ML-r²SCAN shifted to the HSE06 gap + spin-orbit coupling gives Y₃Sb₃Se₄O₈ (C2/m, no. 12) a birefringence Δn at long wavelengths of 0.3.

ML-r²SCAN+rVV10 shifted to the HSE06 gap gives BaCaTe2 (Pmmn) a birefringence Δn at long wavelengths of 0.016.

ML-r²SCAN+rVV10 shifted to the HSE06 gap gives AuPdBr₆ (C2/m, no. 12) a birefringence Δn at long wavelengths of 1.0.

ML-r²SCAN shifted to the HSE06 gap predicts that Zn₂TeS (P4̄m2, no. 115) has a birefringence Δn at long wavelengths of 0.015.

ML-r²SCAN shifted to the HSE06 gap gives Zr₂Pt₂AlSb (I4̄2d, no. 122) a birefringence Δn at long wavelengths of 0.017.

ML-r²SCAN+rVV10 shifted to the HSE06 gap predicts that Ge3MnS5 (I4/mcm) has a birefringence Δn at long wavelengths of 0.13.

ML-r²SCAN+rVV10 shifted to the HSE06 gap gives TlScZrSe₅ (Cmcm, no. 63) a birefringence Δn at long wavelengths of 0.3.

ML-r²SCAN shifted to the HSE06 gap + spin-orbit coupling gives CaRhO(PO₄) (P1̄, no. 2) a birefringence Δn at long wavelengths of 0.3.

ML-r²SCAN+rVV10 shifted to the HSE06 gap gives CsGdSe₂ (R3̄m, no. 166) a birefringence Δn at long wavelengths of 0.09.

ML-r²SCAN+U+rVV10 shifted to the HSE06 gap gives CsMgVCl₆ (C2, no. 5) a birefringence Δn at long wavelengths of 0.020.

ML-r²SCAN+rVV10 shifted to the HSE06 gap gives PtAs₂Se₄ (C2/m, no. 12) a birefringence Δn at long wavelengths of 0.9.

ML-r²SCAN shifted to the HSE06 gap predicts that AcMnISeS2 (Cmcm) has a birefringence Δn at long wavelengths of 0.7.

ML-r²SCAN+U shifted to the HSE06 gap gives K₉Sn₂O₇ (C2/m, no. 12) a birefringence Δn at long wavelengths of 0.06.

ML-r²SCAN+rVV10 shifted to the HSE06 gap predicts that GaAlTe2 (Cc) has a birefringence Δn at long wavelengths of 0.13.

ML-r²SCAN+U shifted to the HSE06 gap gives CrSnO₅ (C2/c, no. 15) a birefringence Δn at long wavelengths of 0.11.

ML-r²SCAN shifted to the HSE06 gap gives LaCr₃O₉ (C2/m, no. 12) a birefringence Δn at long wavelengths of 0.12.